Sb15H11ClP4 (space group P-1)
functional: ML-HSE
predicted energy band gap: 1.1 eV

TcTi2La12SrO24 (space group P-1)
functional: ML-HSE
predicted energy band gap: 2.2 eV

NpScCs2S4 (space group P2/m)
functional: ML-HSE
predicted energy band gap: 1.2 eV

YC6N6H3 (space group P-31m)
functional: ML-HSE
predicted energy band gap: 6.1 eV

NiTe6O13 (space group R-3)
functional: ML-GW (G0W0@r²SCAN)
predicted energy band gap: 4.0 eV

In3Sn3Ge2Ir2Pd2 (space group R-3m)
functional: ML-HSE
predicted energy band gap: 0.0 eV

ordered ScGa0.5Al0.5S3 (space group R3m)
functional: ML-HSE06+D3
predicted energy band gap: 2.1 eV

ordered Mg0.75Zn0.25Se (space group I-42m)
functional: ML-G0W0 with spin-orbit coupling
predicted energy band gap: 4.0 eV

Ag15K3ICl17 (space group P31m)
functional: ML-HSE
predicted energy band gap: 2.4 eV

SbAsP2Se6 (space group Pna2_1)
functional: ML-HSE
predicted energy band gap: 1.9 eV

AlHf2LuO7 (space group Pmc2_1)
functional: ML-GW (G0W0@r²SCAN)
predicted energy band gap: 6.8 eV

C14H10N4 (space group P2_1/c)
functional: ML-HSE
predicted energy band gap: 3.5 eV